Predictions of a model fitted to DFT for possibly hypothetical materials:

We ran ML-r2SCAN+rVV10 on orthorhombic CsCuThO3 (Cmcm) and found that its ΔE(VB1–VB2) is 0.008 eV.
We ran ML-r2SCAN+rVV10 on monoclinic AgSn2Sb2 (C2/m) and found that its dielectric loss factor ε″ at 633 nm wavelength is 31.7.
We ran ML-r2SCAN meta-GGA on Ba2Mg3SnPd (R-3m) (remark: probably metallic, and in good metals electrons carry most of the heat) and found that its κ_min is 0.417 W/m-K.
We ran ML-r2SCAN meta-GGA on the (10-1) surface of ScIn3O4F4 (P-1) and found that its mean tensile surface stress (τ_11 + τ_22)/2 is 1.68 N/m.
When cubic SSrAuBi (F-43m) is calculated with ML-r2SCAN+rVV10 and r2SCAN, the largest piezoelectric energy harvesting (PEH) figure of merit is 0.45 GPa.
We ran ML-r2SCAN meta-GGA on cubic Rh5CoS8 (F-43m) and found that its interband part of Im ε(ω) at a photon energy of 1.25 eV is 14.8.
When cubic Ge(TeO3)2 (Pa-3) is calculated with ML-HSE06 hybrid DFT, the reflectance R (hν < E_g) is 0.099.
When amorphous Zn65As24Ga11 oxide is calculated with ML-r2SCAN+rVV10 (remark: a learned potential made the glass), the average bond length d_avg is 1.927 Å.